Surrogate-model predictions

Bi(0001)/WSi2(110) interface
functional: estimated r2SCAN+rVV10
work of separation W_sep: 1.52 J m⁻²

InN(10-10)/AlInN2(100) [wurtzite (11-20)] interface
functional: estimated r2SCAN+rVV10
work of separation W_sep: 1.99 J m⁻²

ScSi(001)/GaAs(100) interface
functional: estimated r2SCAN+rVV10
remark: this method failed a lab check: work of separation
work of separation W_sep: 1.48 J m⁻²

MoB(001)/RbCl(100) interface
functional: estimated r2SCAN+rVV10
remark: this method failed a lab check: work of separation
work of separation W_sep: 0.43 J m⁻²